Rough figures, taken from calculations and perturbed at random

baddeleyite-type HfO2, N on O's site next to Sn on Hf's site by approximate HSE06 (remark: some electrons of N_O–Sn_Hf(-3) may be the host's own) => binding energy (positive if they attract) (N_O(-1) + Sn_Hf(-2) → N_O–Sn_Hf(-3)) -0.59 eV
alpha-Al2O3, nearest-neighbor pair of Ti in place of one Al atom and Si on the Al site by approximate HSE06 (remark: some electrons of Si_Al(-2) may be the host's own) => pair binding energy (Si_Al(-2) + Ti_Al(-1) → Si_Al–Ti_Al(-3)) 0.02 eV